Estimates, from a fitted model

For each compound: ML-estimated band gap [eV]; ML-estimated Debye θ [K]
Eu(ScS2)2 | 1.70 338
rubidium silver bismuth sulfide (RbAg2BiS3) | 1.54 163
Sr0.6Ca1.4NiO2Cl2 | 2.95 328
barium calcium lanthanum oxide (BaCaLa2O5) | 4.85 365
Ca2GaClO3 | 4.80 438
ZnAg2GeTe4 | 0.80 177
K3NaCr16S26 | 1.12 352
BaO5PdTm2 | 2.45 371
aluminum indium nitride (Al0.9In0.1N) | 4.96 820
barium bismuth neodymium oxide (Ba4Bi1.8Nd0.2O9) | 2.06 271
Bi2Se0.6S2.4 | 0.89 187
AgAs2Ba | 0.68 232
cadmium calcium fluoride (Cd0.9Ca0.1F2) | 6.91 324
potassium niobium tantalum oxide (KNb0.84Ta0.16O3) | 3.24 442
Pmn21 Cu2CdSiSe4 | 1.94 238
Pm-3m CsSnBr0.09Cl2.91 | 2.69 168
Ge4Se2.91S0.09 | 1.19 213
In6Pd3S10I | 1.57 221
K2Sr0.03Ba0.97Mo2O8 | 4.35 281
I-4 Ag2Zn0.98Cd0.02GeTe4 | 0.85 177
I-4 Au1.67Na0.05Cd1.16Sn0.99Se4 | 0.90 150
Ama2 EuCu2SnSeS3 | 1.82 238
F-43m InN0.94Sb0.06 | 0.70 362
strontium iron gallium oxide (SrFe0.01Ga0.99O3) | 3.00 439